Surrogate-model predictions

- film of NbN (100) (Fm3̄m) on TiB (001) (Pnma): ML-predicted r2SCAN+rVV10 work of separation W_sep 4.91 J/m²
- film of RuAl (100) (Pm3̄m) on Cu₃Al (021) (Pmmn): ML-predicted r2SCAN+rVV10 work of separation W_sep 4.22 J/m²
- film of LaAsTe (001) (Pnma) on AgGaSe₂ (110) (I4̄2d): ML-predicted r2SCAN+rVV10 work of separation W_sep 0.64 J/m²
- film of Pt (111) (Fm3̄m) on CdSnAs₂ (110) (I4̄2d): ML-predicted r2SCAN+rVV10 (remark: this method failed a lab check: work of separation) work of separation W_sep 2.64 J/m²
- film of Cr₂AlC (0001) (P6₃/mmc) on Ir₂P (100) (Fm3̄m): ML-predicted r2SCAN+rVV10 work of separation W_sep 6.33 J/m²
- CaWO₄ (001)/Na (110) interface: ML-predicted r2SCAN+rVV10 (remark: this method failed a lab check: a work of adhesion's change between two substrates) work of separation W_sep 0.53 J/m²
- film of InTe (110) (Fm3̄m) on LaCuOSe (100) (P4/nmm): ML-predicted r2SCAN+rVV10 (remark: this method failed a lab check: work of separation) work of separation W_sep 0.67 J/m²
- Fm-3m Cu(111) on I4/mcm RbN3(100): ML-predicted r2SCAN+rVV10 (remark: this method failed a lab check: work of separation) work of separation W_sep 0.54 J/m²
- Fm-3m Ni(111) on Pnma PtSi(011): ML-predicted r2SCAN+rVV10 work of separation W_sep 3.46 J/m²
- film of NbIr₃ (110) (Pm3̄m) on CuBSe₂ (101) (I4̄2d): ML-predicted r2SCAN+rVV10 (remark: this method failed a lab check: work of separation) work of separation W_sep 2.81 J/m²
- film of MoN (101̄0) (P6₃mc) on Cs₂HgO₂ (101) (I4/mmm): ML-predicted r2SCAN+rVV10 (remark: this method failed a lab check: work of separation) work of separation W_sep 0.42 J/m²
- Li₃PO₄ (010)/Au (001) interface: ML-predicted r2SCAN+rVV10 (remark: this method failed a lab check: a work of adhesion's change between two substrates) work of separation W_sep 0.59 J/m²
- film of Rh (110) (Fm3̄m) on TiCoSb (110) (F4̄3m): ML-predicted r2SCAN+rVV10 (remark: this method failed a lab check: work of separation) work of separation W_sep 3.9 J/m²
- film of Pa (110) (I4/mmm) on V₃Si (100) (Pm3̄n): ML-predicted r2SCAN+rVV10 work of separation W_sep 3.88 J/m²
- film of PbTiO₃ (100) (P4mm) on LaScO₃ (100) (Pnma): ML-predicted r2SCAN+rVV10 work of separation W_sep 1.84 J/m²
- film of Pd (110) (Fm3̄m) on BaMgF₄ (010) (Cmc2₁): ML-predicted r2SCAN+rVV10 (remark: this method failed a lab check: work of separation) work of separation W_sep 0.54 J/m²
- film of GaP (110) (F4̄3m) on Y₃TaO₇ (100) (C222₁): ML-predicted r2SCAN+rVV10 work of separation W_sep 0.91 J/m²
- film of RhTe (101̄1) (P6₃/mmc) on ZnSiAs₂ (110) (I4̄2d): ML-predicted r2SCAN+rVV10 (remark: this method failed a lab check: work of separation) work of separation W_sep 1.6 J/m²
- film of TaN (112̄0) (P6̄m2) on GeTe (100) (Fm3̄m): ML-predicted r2SCAN+rVV10 (remark: this method failed a lab check: work of separation) work of separation W_sep 2.18 J/m²
- film of Cs (110) (Im3̄m) on Pt₃Ge (112) (I4/mcm): ML-predicted r2SCAN+rVV10 work of separation W_sep 1.43 J/m²
- film of PbTiO₃ (100) (P4mm) on CaCd₂P₂ (101̄1) (P3̄m1): ML-predicted r2SCAN+rVV10 work of separation W_sep 1.2 J/m²
- film of HoHg (110) (Pm3̄m) on TiH₂ (112) (I4/mmm): ML-predicted r2SCAN+rVV10 work of separation W_sep 2.08 J/m²
- Fm-3m NbN(100) on Pbcn Mo2C(111): ML-predicted r2SCAN+rVV10 work of separation W_sep 3.23 J/m²
- film of Sr₃Sn₂O₇ (100) (Cmcm) on HfO₂ (001) (P4₂/nmc): ML-predicted r2SCAN+rVV10 work of separation W_sep 0.93 J/m²
- film of VTc (111) (Pm3̄m) on GeTe (111) (Fm3̄m): ML-predicted r2SCAN+rVV10 (remark: this method failed a lab check: work of separation) work of separation W_sep 3.33 J/m²
- film of V (110) (Im3̄m) on Tc (101̄0) (P6₃/mmc): ML-predicted r2SCAN+rVV10 work of separation W_sep 5.82 J/m²
- film of ZrTe (112̄0) (P6̄m2) on OsSb₂ (010) (Pnnm): ML-predicted r2SCAN+rVV10 (remark: this method failed a lab check: work of separation) work of separation W_sep 1.35 J/m²
- film of Tc (101̄0) (P6₃/mmc) on MoP (0001) (P6̄m2): ML-predicted r2SCAN+rVV10 work of separation W_sep 5.48 J/m²
- Al(001) on ZrSi2(001) (C49 structure): ML-predicted r2SCAN+rVV10 (remark: this method has passed no lab check, and failed one on pairs that react) work of separation W_sep 2.29 J/m²
- P63/mmc Ti(10-10) on Cmcm SnSe(111): ML-predicted r2SCAN+rVV10 (remark: this method failed a lab check: work of separation) work of separation W_sep 3.3 J/m²
- film of LiOH (001) (P4/nmm) on SrO (100) (Fm3̄m): ML-predicted r2SCAN+rVV10 work of separation W_sep 0.78 J/m²
- film of Cu₃Al (021) (Pmmn) on SrHCl (001) (P4/nmm): ML-predicted r2SCAN+rVV10 (remark: this method failed a lab check: work of separation) work of separation W_sep 0.43 J/m²